rhombohedral Ba2CeThO6 in No. 148 by ML-r2SCAN => m_h* (ab plane) 1.90 m0
monoclinic Na56La21Y3 in No. 5 by ML-r2SCAN => maximum plasma energy ħω_p 1.16 eV